Approximate values: calculated results with some random noise added.

If you need the E(solute at interface) − E(solute in bulk GaN) for the AlN/GaN(0001) heterojunction with an interfacial H interstitial (2.85×10¹⁴ per cm²), approximate HSE06 gives about -0.15 eV.
Method: approximate HSE06; property: E(solute at interface) − E(solute in bulk In$_{0.5}$Al$_{0.5}$P); structure: Zn_Al, Zn_Ga or Zn_In at the In$_{0.5}$Al$_{0.5}$P/In$_{0.5}$Ga$_{0.5}$P(001) interface (1.55×10¹⁴ per cm²); value: -0.12 eV.
For the average segregation energy per defect of a Σ3(111) grain boundary in Mo with O in hole 1 and S in hole 3 and its roomy atom taken out, approximate r²SCAN (Ansatz, on a learned potential's structure, mesh ang: 32) yields -2.41 eV.
System: Ag on AlGaN2(10-10) (remark: this method failed its lab check); functional: approximate r²SCAN with HSE06 band edges; p-type SBH: about 1.90 eV.
The work per unit area to rigidly separate the interface for an Al(111) contact to 1L WSSe (Se side down), according to approximate r²SCAN+rVV10, is 0.41 J/m².
For the magnesium–nitrogen complex (Mg$_\text{Zn}$–N$_\text{O}$) in ZnGaInO$_{4}$ (P2/m, an ordered alloy), the approximate HSE06 complex binding energy (Mg$_\text{Zn}^{0}$ + N$_\text{O}^{0}$ ⇌ (Mg$_\text{Zn}$-N$_\text{O}$)$^{0}$, > 0 is attractive) is about 0.09 eV.
For reference, the approximate HSE06 (VASP, unrelaxed) ΔE$_{seg}$ (bulk reference) for substitutional P on Si site 3 (4 Si neighbours) in plane 5 of the a-Ti$_{0.50}$(Si,Ge)0.50/Si$_{0.5}$Ge$_{0.5}$ interface (wide sample 4) is -0.71 eV.
Density functional theory with approximate r2SCAN puts the highest TS energy among impurity hops for Y migration by the vacancy mechanism in Al2O3 (R-3c, corundum, on Al's site, paired with a vacancy of Al, charge -3) at about 2.6 eV.
